Estimated by a model fitted to DFT

Q: What does ML-predicted HSE06 hybrid DFT give for Re on Si's site next to Zn on Si's site in beta-Si3N4 in P63/m (remark: shallow levels aren't counted)?
A: The (-1/0) acceptor level below the conduction band is 3.86 eV.